Machine-learning estimates, not calculations

Formula, Space group, Case, Theory, Result
cubic Y2O3, -, Lu substituting for Y next to a Si_Y substitution, ML-estimated HSE06, fixed-charge binding energy (q = -3) 0.16 eV
diamond, -, nearest-neighbor pair of interstitial potassium and interstitial hydrogen, surrogate HSE06, pair binding energy at total charge +1 0.44 eV
bixbyite Sc2O3, -, Zn on Sc's site next to interstitial H, ML-estimated HSE06, fixed-charge binding energy (q = -2) -0.05 eV
diamond cubic Si, Fd-3m, one Cu atom in an interstitial position next to one H atom in an interstitial position, ML-HSE06, charge-conserving binding energy for Cu_i(+1) + H_i(-1) → Cu_i–H_i(0) 1.29 eV
HfSiO4, I41/amd, substitutional Fe on the Si site and Zr at a site normally held by Si side by side, surrogate HSE06, fixed-charge binding energy for Fe_Si(+1) + Zr_Si(0) → Fe_Si–Zr_Si(+1) 0.22 eV
beta-Si3N4, -, interstitial Be atom with one Mg atom in place of a host Si atom as its nearest neighbour, ML-HSE06, binding energy evaluated at mid-gap 3.4 eV
4H-SiC, -, Bi on C's site next to Ti on Si's site, surrogate HSE06, stabilization energy of the pair in Bi_C(+1) + Ti_Si(0) → Bi_C–Ti_Si(+1) 0.75 eV
monoclinic HfO2, -, P_O-Y_Hf pair, surrogate HSE06, binding energy at E_F = the host's own trapped hole's level 1.29 eV
monoclinic ZrO2, P21/c, one Cu atom in an interstitial position in the first coordination shell of the H_i defect, ML-estimated HSE06, charge-conserving binding energy for Cu_i(+2) + H_i(+1) → Cu_i–H_i(+3) -0.23 eV
rutile (TiO2), -, F on O's site next to Na on Ti's site, ML-estimated HSE06, pair binding energy (F_O(+1) + Na_Ti(-1) + h⁺ → F_O–Na_Ti(+1)) 0.56 eV
beta-Ga2O3, C2/m, F occupying one O site paired with Nb at a site normally held by Ga at nearest-neighbour distance, ML-predicted HSE06, binding energy (attraction positive) for F_O(+1) + Nb_Ga(+2) → F_O–Nb_Ga(+3) -0.95 eV
bulk hexagonal BN, -, interstitial chromium beside aluminum replacing a boron atom, estimated HSE06, binding energy for E_F pinned at the valence band's top 0.64 eV
zinc-blende InP, -, complex of a vacancy on the indium site and a lithium atom at an interstitial site, ML-HSE06, E_B (neutral) 1.45 eV
"SiGe, ordered as zinc blende (the real alloy is random)", -, Bi on Si's site next to P on Ge's site, estimated HSE06, binding energy (positive if they attract) (between neutral defects) 1.07 eV
α-quartz SiO2, -, C_O-Nb_Si complex, estimated HSE06, pair binding energy (C_O(0) + Nb_Si(+1) → C_O–Nb_Si(+1)) 0.54 eV
wurtzite AlN, -, Ca_Al substitutional defect with a single C atom replacing Al as its nearest neighbour, surrogate HSE06, stabilization energy of the pair in C_Al(+1) + Ca_Al(+1) → C_Al–Ca_Al(+2) 0.98 eV
wurtzite ZnO, P63mc, I in place of one O atom next to Sb substituting for Zn, ML-HSE06, binding energy for I_O(+1) + Sb_Zn(+1) + e⁻ → I_O–Sb_Zn(+1) -0.48 eV
"crystalline InGaZnO4, with Ga and Zn ordered in rows", -, nearest-neighbor pair of yttrium replacing a gallium atom and selenium in place of one oxygen atom, estimated HSE06, binding energy at E_F = the conduction band's bottom -0.01 eV
diamond-cubic Ge, Fd-3m, arsenic in place of one germanium atom next to tantalum on the germanium site, estimated HSE06, E_B (neutral) 0.37 eV
α-quartz GeO2, P3121, 1NN complex of one Li atom in place of a host Ge atom with the Ge vacancy, ML-predicted HSE06, defect-pair binding energy for Li_Ge(0) + v_Ge(0) → Li_Ge–v_Ge(0) 2.96 eV
corundum (Al2O3), -, one Re atom in place of a host Al atom in the first coordination shell of substitutional C on the Al site, ML-estimated HSE06, complex binding energy for total charge 0 1.93 eV
hexagonal La2O3, -, Mo substituting for La next to N substituting for O, ML-HSE06, binding energy of the +2 complex 1.51 eV
zinc-blende GaAs, -, C on As's site next to Y on Ga's site, estimated HSE06, binding energy for C_As(-1) + Y_Ga(0) → C_As–Y_Ga(-1) 0.31 eV
2H-MoS2, P63/mmc, Al_Mo substitutional defect with interstitial Cl as its nearest neighbour, estimated HSE06, binding energy (positive if they attract) (between neutral defects) 2.09 eV
wurtzite BeO, -, 1NN complex of substitutional Ba on the Be site with the Nb_Be substitutional defect, estimated HSE06, binding energy of the pair in charge state +2 0.43 eV
zinc-blende AlAs, -, nearest-neighbour configuration of the Cd-on-Al substitution and interstitial Cr, ML-estimated HSE06, "complex binding energy, Cd_Al(-1) + Cr_i(+2) → Cd_Al–Cr_i(+1) 0.99 eV"
rutile SnO2, -, Mg_Sn substitution beside an Al atom occupying a Sn site, estimated HSE06, binding energy (positive if they attract) (Al_Sn(-1) + Mg_Sn(-1) → Al_Sn–Mg_Sn(-2)) 0.11 eV
zinc-blende ZnSe, -, F on Se's site next to interstitial F, ML-predicted HSE06, fixed-charge binding energy for F_Se(+1) + F_i(-1) → F_Se–F_i(0) 1.26 eV
ZnTe, F-43m, As on Te's site next to Ge on Zn's site, ML-HSE06, stabilization energy of the pair in As_Te(-1) + Ge_Zn(0) → As_Te–Ge_Zn(-1) 0.32 eV
zinc-blende GaP, F-43m, C_P-Hf_Ga complex, ML-predicted HSE06, binding energy (positive if they attract) (between neutral defects) 2.82 eV
bixbyite In2O3, Ia-3, S on O's site next to W on In's site, ML-HSE06, "complex binding energy, S_O(+4) + W_In(+3) → S_O–W_In(+7) -3.09 eV"
wurtzite GaN, -, "complex of substitutional W on the Ga sublattice and an extra, interstitial Li atom", estimated HSE06, binding energy (positive if they attract) (W_Ga(+2) + Li_i(+1) → W_Ga–Li_i(+3)) -0.83 eV